Estimated by a model fitted to DFT

| formula | system | functional | remark | result |
|---|---|---|---|---|
| polar orthorhombic HfO2 | diffusing N interstitials, q = +1 | ML-r2SCAN | - | rate-limiting migration barrier 1.25 eV |
| α-Al2O3 | nearest-neighbor pair of a F interstitial and Se in place of one O atom | ML-predicted HSE06 | shallow levels aren't counted | ε(+2/+1) − E_V 1.22 eV |